# Surrogate-model predictions for possibly hypothetical materials

Task: estimate the ML-r2SCAN+rVV10 result for CsZnPuSe3 in Cmcm.
Answer: predicted direct gap Eg^dir 0.73 eV

Q: What does ML-DFT (r2SCAN) give for Mg4Ti2InSi in P-6m2?
A: The T_lum (film thickness 10 nm) is 23.3 %.

Task: estimate the ML-r2SCAN+U and HSE06 result for RhB2O4 in C2/c.
Answer: highest LO frequency of the IR-active modes 1228 cm^-1

Q: What does ML-DFT (r2SCAN) give for Mn2IrPb in I-4m2?
A: The absolute DOS spin polarization at EF is 0.3 %.